Estimates from a network trained on simulations for real and hypothetical materials (not simulated directly):

With ML-r2SCAN+rVV10 with HSE06 band edges, we obtain for a trigonal CaZn2P2 (10-11)/antiperovskite K3OI (100) stack a valence band step from K3OI to CaZn2P2 of 1.8 eV.
With ML-r2SCAN+rVV10 with HSE06 band edges, we obtain for a half-Heusler LiZnN (110)/orthorhombic LaGaO3 (110) stack a valence band step from LaGaO3 to LiZnN of 2.8 eV.
With ML-r2SCAN+rVV10 with HSE06 band edges, we obtain for P-3m1 MgAl2C2(0001) on F-43m BAs(110) a valence band step from BAs to MgAl2C2 of 0.1 eV.
With ML-r2SCAN+rVV10 with HSE06 band edges, we obtain for an orthorhombic SnS (100)/MgInS2 (110) (I-42d) stack a valence band step from MgInS2 to SnS of 0.4 eV.